Formula	Symmetry	Case	Functional	Remark	Result
BaBi₂B₂O₇	R32, no. 155	Bi-on-Ba antisite	ML-r2SCAN with HSE06 band edges	further charges may be stable	(+/0) thermodynamic transition level above the valence band edge 3.0 eV
Cd₅SeS₄	R3m, no. 160	H interstitial	ML-DD-RSH-CAM	further charges may be stable	(+/0) thermodynamic transition level above the valence band edge 2.2 eV
Ga₃W electrode on Al₂O₃	-	-	ML-DFT (r2SCAN)	a learned potential made the glass	W_sep (unrelaxed) 0.6 J/m2
AcAlMoO₆	P312, no. 149	-	ML-hybrid DFT (HSE06)	-	predicted energy band gap 3.5 eV
ZnZrF₆	R3̄, no. 148	for T = 300 K	ML-DFT (r2SCAN)	-	lattice thermal conductivity κ_pure of isotopically pure material 2.4 W/m·K
InYO3	I-4	-	ML-DFT (r2SCAN)	-	ε∞ 4.1
1L SnO/Y(101̄0) interface	-	-	ML-r2SCAN+rVV10 with HSE06 band edges	this method failed a lab check	electron barrier height 1.7 eV
MgHfO₃/GaN interface	-	-	ML-r2SCAN with hybrid band edges	a learned potential made the glass; this method failed a lab check	conduction band discontinuity (MgHfO₃ relative to GaN) 1.7 eV
Pm-3m KMgH3(110) on Pm-3m CsAu(110)	-	-	ML-r2SCAN+rVV10 with HSE06 band edges	-	barrier height for holes going from KMgH₃ to CsAu -1.5 eV
amorphous Hf64Nb36 oxide	-	-	ML-DFT (r2SCAN)	a learned potential made the glass	total dielectric constant (electronic + ionic) 20
Ba₆CeTh₂Ge₃O₁₈	P1̄, no. 2	-	ML-r2SCAN+U	-	incompressibility 99 GPa
CsCl-type USb (211)	-	-	ML-DFT (r2SCAN)	-	E_vac − EF 3.8 eV
CsZr2Ti3NbS13	P21/m	(10-1) surface	ML-DFT (r2SCAN)	-	ionization potential (IP) 5.2 eV
SrTa8Co5Ge2P5	Immm	-	ML-DFT (r2SCAN)	-	incompressibility 180 GPa
Ge7Si25	P1	-	ML-DFT (r2SCAN)	-	incompressibility 91 GPa
Hf₂Lu₂O₇/Ga₂AsP interface	-	-	ML-r2SCAN with hybrid band edges	a learned potential made the glass; this method failed a lab check	conduction band discontinuity (Hf₂Lu₂O₇ relative to Ga₂AsP) 1.7 eV